Surrogate-model predictions

quartz (SiO2) [P3_221], rhenium-copper pair (Re_{Si}–Cu_{i}); ML-predicted HSE06 hybrid DFT; Eb (> 0 is attractive) for (Re_{Si}-Cu_{i})•••• formed from Re_{Si}•• + Cu_{i}••: -2.11 eV
B3 AlAs, vacancy-vacancy pair (V_{As}–V_{As}); ML-estimated HSE06 hybrid DFT (remark: shallow levels aren't counted); transition level ε(0/2+) measured down from the CBM: 1.2 eV
Si3N4 [P63/m], C migration by the vacancy mechanism, β-phase, on N's site, paired with a vacancy of N, charge +2; ML-HSE06 hybrid DFT; migration barrier: 4.18 eV
2H-MoS2, sulfur-titanium pair (S_{Mo}–Ti_{Mo}); ML-estimated HSE06 hybrid DFT; Eb (> 0 is attractive) for (S_{Mo}-Ti_{Mo})× formed from S_{Mo}× + Ti_{Mo}×: 0.45 eV
zincite (ZnO), cadmium-copper pair (Cd_{Zn}–Cu_{Zn}); ML-HSE06 hybrid DFT; Eb (> 0 is attractive) for (Cd_{Zn}-Cu_{Zn})• formed from Cd_{Zn}• + Cu_{Zn}×: 0.19 eV
w-AlN, niobium-tin pair (Nb_{Al}–Sn_{Al}); ML-HSE06 hybrid DFT; Eb (> 0 is attractive) for (Nb_{Al}-Sn_{Al})′′ formed from Nb_{Al}′ + Sn_{Al}′: 0.8 eV
monoclinic ZrO2 [P21/c], Sc on Zr's site next to interstitial O; estimated HSE06 hybrid DFT (remark: shallow levels aren't counted); acceptor ionization energy (1-/0): 1.3 eV
4H-SiC, germanium-oxygen pair (Ge_{Si}–O_{Si}); ML-HSE06 hybrid DFT (remark: shallow levels aren't counted); transition level ε(1-/0) measured down from the CBM: 0.18 eV